ML estimates (not calculations)

an ML model of a learned potential run on melt-quenched amorphous gallium-tellurium-selenium (10 at.% Ga, 75 at.% Te and 15 at.% Se) finished: mass density = 5.50 g/cc
an ML model of a learned potential run on amorphous Si47Y40Mg13 oxide finished: mass density = 3.68 g/cc
an ML model of a learned potential run on melt-quenched amorphous Si14.5Al13.4Y9.3O62.9 finished: mass density = 3.25 g/cc
an ML model of a learned potential run on amorphous Si21S46Te33 finished: mass density = 3.18 g/cc